Surrogate-model predictions

* 2H-MoS2 [P63/mmc], Fe on Mo's site next to P on S's site: estimated HSE06 binding energy of the pair in charge state 0 0.15 eV
* m-HfO2, H_i interstitial beside lithium substituting for hafnium: ML-predicted HSE06 binding energy for all-neutral constituents 5.42 eV